Machine-learning estimates, not calculations

compound	theory	remark	work of separation [J/m²]
Cmcm ScGe(111) on R-3m SrCN2(01-12)	estimated r2SCAN+rVV10	this method failed a lab check: work of separation	0.76
cubic NiAl (110)/pyrite-type CuS2 (110)	estimated r2SCAN+rVV10	-	1.86
tetragonal Ta3B2 (110)/C15 NdPt2 (110)	estimated r2SCAN+rVV10	-	4.41
hexagonal GaS (0001)/cubic MgS (100)	estimated r2SCAN+rVV10	-	0.26
cubic ScAs (100)/half-Heusler TaRuSb (100)	estimated r2SCAN+rVV10	this method failed a lab check: work of separation	1.7
orthorhombic CoB (110)/fcc Au (111)	estimated r2SCAN+rVV10	-	2.62
Fm-3m SrS(100) on F-43m AlSb(100)	estimated r2SCAN+rVV10	-	0.8
P21/m Pt6Si5(001) on Im-3m W(111)	estimated r2SCAN+rVV10	-	4.56
I4/mcm CoSn2(101) on P63/mmc Tm(0001)	estimated r2SCAN+rVV10	-	2.86
P6222 TaGe2(0001) on P6422 TaSi2(0001)	estimated r2SCAN+rVV10	-	4.66
tetragonal TiAl3 (112)/fcc Ni (111)	estimated r2SCAN+rVV10	-	4.27
CsCl-type TmTl (110)/rhombohedral Bi2Te2S (0001)	estimated r2SCAN+rVV10	this method failed a lab check: work of separation	1.12
AlB2-type YSi2 (10-10)/trirutile ZnSb2O6 (101)	estimated r2SCAN+rVV10	this method failed a lab check: work of separation	1.92
Rh(001) on BaWO4(101) (scheelite structure)	estimated r2SCAN+rVV10	this method failed a lab check: a work of adhesion's change between two substrates	0.86
hexagonal Be (10-10)/rock-salt HoS (100)	estimated r2SCAN+rVV10	-	1.59
cubic V3Sb (110)/L10 NbIr (110)	estimated r2SCAN+rVV10	-	5.24